- Sc$_{5}$Ge$_{4}$ (space group Cmce, orthorhombic): ML-r2SCAN (remark: without LO-TO splitting) highest optical phonon frequency at Γ 272 1/cm
- Ba2Fe4Bi2O11 (space group Pm): ML-r2SCAN (remark: without LO-TO splitting) highest optical phonon frequency at Γ 722 1/cm
- TiTcO4 (space group I41md): ML-r²SCAN+U (remark: without LO-TO splitting) highest optical phonon frequency at Γ 790 1/cm
- Ni$_{2}$O$_{3}$ (nickelic oxide) (space group P-1, triclinic): ML-r²SCAN+U (remark: without LO-TO splitting) highest optical phonon frequency at Γ 658 1/cm
- AuRbGeS$_{3}$ (space group C2/m, monoclinic): ML-r²SCAN+rVV10 (remark: without LO-TO splitting) highest optical phonon frequency at Γ 435 1/cm
- Bi$_{3}$Ti$_{3}$LaSr$_{27}$O$_{39}$ (space group C2, monoclinic): ML-r²SCAN+rVV10 (remark: without LO-TO splitting) highest optical phonon frequency at Γ 628 1/cm
- ordered Mg$_{0.5}$Hg$_{0.5}$S (space group Pna2$_{1}$, orthorhombic): ML-r2SCAN (remark: without LO-TO splitting) highest optical phonon frequency at Γ 354 1/cm
- Ta$_{2}$O$_{9}$Se$_{2}$ (space group C2/m, monoclinic): ML-r2SCAN (remark: without LO-TO splitting) highest optical phonon frequency at Γ 998 1/cm
- Ca$_{2}$Ba$_{2}$As$_{2}$O (space group I4/mmm, tetragonal): ML-r2SCAN (remark: without LO-TO splitting) highest optical phonon frequency at Γ 326 1/cm
- LaGe$_{6}$N$_{9}$ (space group Cmcm, orthorhombic): ML-r2SCAN (remark: without LO-TO splitting) highest optical phonon frequency at Γ 955 1/cm
- Cu2InBO4 (space group Pc): ML-r²SCANh (remark: without LO-TO splitting) highest optical phonon frequency at Γ 1011 1/cm
- Pd$_{6}$NaO$_{8}$ (space group Pm-3, cubic): ML-r2SCAN (remark: without LO-TO splitting) highest optical phonon frequency at Γ 585 1/cm
- Mg$_{2}$CaF$_{9}$ (space group P321, trigonal): ML-r2SCAN (remark: without LO-TO splitting) highest optical phonon frequency at Γ 570 1/cm
- NaSr4In2B8O18Br3 (space group P42nm): ML-r²SCAN0 (remark: without LO-TO splitting) highest optical phonon frequency at Γ 1521 1/cm
- MnZnAs$_{4}$Se$_{8}$ (space group C2, monoclinic): ML-r2SCAN (remark: without LO-TO splitting) highest optical phonon frequency at Γ 263 1/cm
- Mg$_{3}$SiNiGe$_{3}$O$_{12}$ (space group P2$_{1}$/c, monoclinic): ML-r2SCAN (remark: without LO-TO splitting) highest optical phonon frequency at Γ 959 1/cm
- W$_{5}$U$_{5}$O$_{24}$ (space group Pbcn, orthorhombic): ML-r²SCAN+U (remark: without LO-TO splitting) highest optical phonon frequency at Γ 886 1/cm
- Sn$_{2}$BeCa$_{2}$O$_{7}$ (space group P-42$_{1}$m, tetragonal): ML-r2SCAN (remark: without LO-TO splitting) highest optical phonon frequency at Γ 865 1/cm
- Ir$_{3}$Sr$_{5}$O$_{12}$ (space group P-62m, hexagonal): ML-r2SCAN (remark: without LO-TO splitting) highest optical phonon frequency at Γ 681 1/cm
- Fe$_{2}$SrS$_{4}$ (space group I422, tetragonal): ML-r²SCAN+rVV10 (remark: without LO-TO splitting) highest optical phonon frequency at Γ 406 1/cm
- Ag$_{2}$MgF$_{8}$ (space group P4/mcc, tetragonal): ML-r2SCAN (remark: without LO-TO splitting) highest optical phonon frequency at Γ 639 1/cm
- Be$_{2}$NiY (space group Pnma, orthorhombic): ML-r2SCAN (remark: without LO-TO splitting) highest optical phonon frequency at Γ 579 1/cm
- PdCo$_{2}$P (space group Cmcm, orthorhombic): ML-r2SCAN (remark: without LO-TO splitting) highest optical phonon frequency at Γ 423 1/cm
- Y4TaAl6C3N3O7 (space group P-1): ML-r2SCAN (remark: without LO-TO splitting) highest optical phonon frequency at Γ 922 1/cm
- Ba9SiGe3 (space group P6122): ML-r2SCAN (remark: without LO-TO splitting) highest optical phonon frequency at Γ 168 1/cm
- Ge2RuO6 (space group P42/mnm): ML-r²SCANh (remark: without LO-TO splitting) highest optical phonon frequency at Γ 828 1/cm
- MnPb2F6 (space group P21/c): ML-r²SCAN+U (remark: without LO-TO splitting) highest optical phonon frequency at Γ 436 1/cm
- scheelite-type sodium lanthanum double tungstate (space group I-4, tetragonal): ML-r2SCAN (remark: without LO-TO splitting) highest optical phonon frequency at Γ 928 1/cm
- K$_{2}$Pt(CN)$_{4}$ (dipotassium tetracyanoplatinate) (space group Pccn, orthorhombic): ML-r2SCAN (remark: without LO-TO splitting) highest optical phonon frequency at Γ 2236 1/cm
- AlRuCu3 (space group I4mm): ML-r2SCAN (remark: without LO-TO splitting) highest optical phonon frequency at Γ 328 1/cm
- In$_{5}$Bi$_{3}$Se$_{12}$ (space group P-1, triclinic): ML-HSE06 (remark: without LO-TO splitting) highest optical phonon frequency at Γ 222 1/cm
- SrAl2Se2S2 (space group Cccm): ML-r²SCAN+rVV10 (remark: without LO-TO splitting) highest optical phonon frequency at Γ 494 1/cm